Approximate values from a learned model for known or invented materials.

At the ML-DFT (r2SCAN) level, SiO2/HfO2 (amorphous, oxide dipole layer with B/Nd = 75/25) (remark: a learned potential made the glass; this method failed a lab check; the HfO2 is largely crystalline) shows a threshold shift of -0.31 V.
According to ML-r2SCAN+U, zinc hexafluorozirconate (ZnZrF6) [P-1, no. 2] has a shear modulus of 18 GPa.